Estimated by a model fitted to DFT

surrogate HSE06 run on rhombohedral perovskite LaAlO3, substitutional Sr on the La site immediately neighbouring Ba occupying one Al site finished: binding energy (positive if they attract) (Ba_Al(+2) + Sr_La(0) → Ba_Al–Sr_La(+2)) = 0.51 eV
ML-HSE06 run on tetragonal ZrO2, +1 state of interstitially diffusing K finished: hopping barrier for long-range diffusion = 1.58 eV
ML-HSE06 run on rutile SnO2 (P42/mnm), Be in place of one Sn atom next to Cu replacing a Sn atom (remark: shallow levels aren't counted) finished: energy of the -3/-4 transition above the valence band top = 2.6 eV
surrogate HSE06 run on wurtzite GaN, complex of a Si_Ga substitution and a V_N vacancy (remark: shallow levels aren't counted) finished: transition level above valence band (+4/+2) = 0.1 eV